compound & space group & method & remark & volume dependence of the magnetic moment, ∂ln m/∂ln V \\
\hline
Ce₉Zn₁₂Sn₄Ge₈ & #13 & ML-r2SCAN & - & 0.51 \\
Ge₂Mn(AsO₄)₂ & #2 & ML-r2SCAN+U & - & -0.02 \\
HoIr6Ge6 & P6/mmm & ML-r2SCAN & 4f moments left out & 2.05 \\
Cs₃Rb₃Mo₂F₁₂ & #38 & ML-r2SCAN+U & - & -0.01 \\
PdCrSi₄ & #69 & ML-r2SCAN & - & 4.39 \\
Zr10CrSb5 & I422 & ML-r2SCAN & - & 1.50 \\
Ta₃Mn₄Ga & #123 & ML-r2SCAN & - & 1.64 \\
Li₂VNbO₆ & #11 & ML-r2SCAN+U & - & 0.38 \\
Si₂MgIr₂NiAl₂ & #115 & ML-r2SCAN & - & 2.18 \\
Ra₂Fe₃F₁₀ & #14 & ML-r2SCAN+U & - & 0.01 \\
LaMn₃B₂ & #191 & ML-r2SCAN & - & 1.08 \\
La₂CoCrO₆ & #14 & ML-r2SCAN+U & - & 0.35 \\
CeSb2Al2 & I4/mmm & ML-r2SCAN & - & 0.52 \\
NbPtIr & #194 & ML-r2SCAN & - & 4.52 \\
Na₅Fe₅Sn₇O₂₄ & #1 & ML-r2SCAN+U & - & 0.03 \\
Zr₂Ti₄In₂Fe₉ & #174 & ML-r2SCAN & - & 1.40 \\